Learned estimates of DFT results for possibly hypothetical materials (not simulated directly)

| Crystal | Space group | Theory | Predicted E<sub>onset</sub> − E<sub>g</sub> [eV] |
|---|---|---|---|
| InZrWS6 | P21/c | ML-r2SCAN+U shifted to the HSE06 gap | 0.149 |
| monoclinic BiCl<sub>6</sub>Na<sub>3</sub> | C2 | ML-r2SCAN+rVV10 shifted to the HSE06 gap | 0.110 |
| orthorhombic K<sub>2</sub>CrCl<sub>5</sub>·H<sub>2</sub>O | Pnma | ML-r2SCAN+U shifted to the HSE06 gap | 0.214 |
| rhombohedral Ca<sub>10</sub>ClF<sub>4</sub>N<sub>5</sub> | R-3m | ML-r2SCAN shifted to the HSE06 gap | 0.095 |
| monoclinic Ba<sub>2</sub>Cs<sub>3</sub>O<sub>6</sub>Os | C2/m | ML-r2SCAN shifted to the HSE06 gap | 0.141 |
| Zn3Sb2P4 | P21/c | ML-r2SCAN+rVV10 shifted to the HSE06 gap | 0.408 |
| rhombohedral B<sub>15</sub>K<sub>7</sub>O<sub>30</sub>SrTl<sub>2</sub> | R32 | ML-r2SCAN shifted to the HSE06 gap with spin–orbit coupling | 0.368 |
| FrAgUS3 | Cc | ML-r2SCAN+rVV10 shifted to the HSE06 gap | 0.169 |
| orthorhombic Ba<sub>6</sub>CaO<sub>10</sub>Te | C222<sub>1</sub> | ML-r2SCAN shifted to the HSE06 gap | 0.510 |
| trigonal Br<sub>3</sub>Ca<sub>2</sub>Cl | P-3m1 | ML-r2SCAN+rVV10 shifted to the HSE06 gap | 0.344 |
| rhombohedral Bi<sub>6</sub>O<sub>12</sub>U | R-3 | ML-r2SCAN shifted to the HSE06 gap | 0.545 |
| orthorhombic H<sub>4</sub>O<sub>3</sub>Ra | Pmc2<sub>1</sub> | ML-r2SCAN+rVV10 shifted to the HSE06 gap | 0.354 |
| orthorhombic AlBaLaO<sub>4</sub> | Pnma | ML-r2SCAN+U shifted to the HSE06 gap | 0.281 |
| hexagonal Fe<sub>2</sub>Na<sub>2</sub>O<sub>17</sub>Sr<sub>6</sub>V<sub>2</sub> | P6<sub>3</sub>/mmc | ML-r2SCAN shifted to the HSE06 gap | 0.182 |
| monoclinic GaLaO<sub>5</sub>Ti | C2/c | ML-r2SCAN shifted to the HSE06 gap | 0.209 |
| triclinic C<sub>26</sub>H<sub>36</sub>CoN<sub>2</sub>O<sub>14</sub> | P-1 | ML-r2SCAN+rVV10 shifted to the HSE06 gap | 0.492 |
| monoclinic Ag<sub>3</sub>InO<sub>8</sub>Ta<sub>2</sub> | C2/m | ML-r2SCAN shifted to the HSE06 gap | 0.703 |
| orthorhombic Ba<sub>2</sub>OSe | Cmcm | ML-r2SCAN+rVV10 shifted to the HSE06 gap | 0.222 |
| monoclinic Ac<sub>2</sub>BaCl<sub>8</sub> | P2<sub>1</sub>/c | ML-r2SCAN+U+rVV10 shifted to the HSE06 gap | 0.300 |
| hexagonal Al<sub>3</sub>BC<sub>3</sub> | P6<sub>3</sub>/mmc | ML-r2SCAN shifted to the HSE06 gap | 1.182 |
| Ra2Ga6Te6Pd3Se12 | C2/m | ML-r2SCAN+rVV10 shifted to the HSE06 gap | 0.265 |
| orthorhombic GaMg<sub>2</sub>N<sub>4</sub>Nb | Pmn2<sub>1</sub> | ML-r2SCAN shifted to the HSE06 gap | 0.303 |
| monoclinic F<sub>5</sub>KMnNa | C2/m | ML-r2SCAN shifted to the HSE06 gap | 0.395 |
| FeGe2BiPb2I2O12 | P-1 | ML-r2SCAN shifted to the HSE06 gap | 0.118 |
| tetragonal SeTeTh | P4/nmm | ML-r2SCAN shifted to the HSE06 gap | 1.016 |
| triclinic Cd<sub>2</sub>FeP<sub>2</sub>Se<sub>8</sub> | P-1 | ML-r2SCAN+U shifted to the HSE06 gap | 0.205 |
| monoclinic CaGePbS<sub>4</sub> | P2<sub>1</sub>/m | ML-r2SCAN shifted to the HSE06 gap with spin–orbit coupling | 0.221 |
| MgSrOTe | Pmmn | ML-r2SCAN+rVV10 shifted to the HSE06 gap | 0.471 |
| cubic Ba<sub>2</sub>CdO<sub>6</sub>U | Fm-3m | ML-r2SCAN shifted to the HSE06 gap | 0.741 |
| orthorhombic BaO<sub>4</sub>RbTa | Pmm2 | ML-r2SCAN+rVV10 shifted to the HSE06 gap | 0.812 |
| rhombohedral Ba<sub>3</sub>F<sub>15</sub>TaZr | R3m | ML-r2SCAN shifted to the HSE06 gap | 0.108 |
| Tl5MgCl12 | P-1 | ML-r2SCAN+rVV10 shifted to the HSE06 gap | 0.142 |